Rough figures, taken from calculations and perturbed at random.

Approximate DFT (r2SCAN) predicts the barrier to long-range migration in three dimensions for V(Ti)-mediated Pd(Ti) diffusion in orthorhombic TiSi2 (Fddd, C54) to be 4.6 eV.
The approximate DFT (r2SCAN) data give the migration barrier along [0 0 1] for Hf migration by the interstitial mechanism in ZrSiO4 (I41/amd, zircon-type, charge +2) (remark: In r2SCAN a form with the displaced host atom further from the guest, or the host further rearranged, lies up to 0.1 eV below the lowest compact form) as 0.42 eV.
Here the migration barrier along [0 1 0] for migration of the As interstitial in tetragonal GeO2 (P42/mnm, rutile, triply positive) is given by approximate hybrid DFT (HSE06) as 1.84 eV.
Approximate hybrid DFT (HSE06) | migration of the F interstitial in tetragonal ZrO2 (P42/nmc, tetragonal, singly negative) (remark: With this defect the whole of the smaller supercell can distort from the tetragonal structure, and fall in r2SCAN by 0.4 eV) | barrier to long-range migration in three dimensions | 1.08 eV
The value we adopt for the approximate DFT (r2SCAN) energy barrier for migration within the (0 1 0) plane of V(Hf)-mediated In(Hf) diffusion in orthorhombic HfO2 (Pca21, polar orthorhombic, net charge -5) (remark: The guest and the vacancy have formal charges of one sign, so they may repel, and be kept together only by the definition; The r2SCAN search in 96 sites also met a path whose top is at only about 2.2 eV) is 2.88 eV.
We consider migration of the Pt interstitial in cubic SiGe (F-43m, ordered zinc-blende, net charge 0), for which the approximate DFT (r2SCAN) barrier to long-range migration in three dimensions is about 0.19 eV.
Approximate hybrid DFT (HSE06) puts the energy barrier for migration within the (0 0 1) plane for migration of the Au interstitial in hexagonal SiC (P63mc, 4H, singly negative) at about 1.69 eV.
The approximate hybrid DFT (HSE06) result for the barrier to long-range migration in three dimensions of V(Ga)-mediated Be(Ga) diffusion in cubic GaSb (F-43m, zinc-blende, net charge -4) (remark: The guest and the vacancy have formal charges of one sign, so they may repel, and be kept together only by the definition) is 2.23 eV.
We report the approximate DFT (r2SCAN) barrier to long-range migration in three dimensions for migration of the Pt interstitial in cubic Si (Fd-3m, diamond-cubic, net charge 0) as about 0.01 eV.
Estimated energy barrier for migration within the (0 0 1) plane for V(La)-mediated Mg(La) diffusion in trigonal La2O3 (P-3m1, hexagonal, net charge -4) (remark: The guest and the vacancy have formal charges of one sign, so they may repel, and be kept together only by the definition) (approximate DFT (r2SCAN)): 1.69 eV.
The predicted barrier to long-range migration in three dimensions for migration of the Mo interstitial in cubic Y3Al5O12 (Ia-3d, garnet, doubly positive, unpaired electrons: 2), using approximate hybrid DFT (HSE06), is 0.9 eV.
Estimated barrier to long-range migration in three dimensions for migration of the Ga interstitial in cubic InP (F-43m, zinc-blende, singly positive) (approximate hybrid DFT (HSE06)): 0.8 eV.
The short answer is that the approximate hybrid DFT (HSE06) energy barrier for migration within the (0 0 1) plane for H migration by the interstitial mechanism in SnO (P4/nmm, tetragonal, charge +1) is about 0.5 eV.
Result for migration of the La interstitial in tetragonal InGaAs2 (P-4m2, ordered zinc-blende, triply positive), approximate DFT (r2SCAN) level, energy barrier for migration within the (0 0 1) plane: about 0.4 eV.
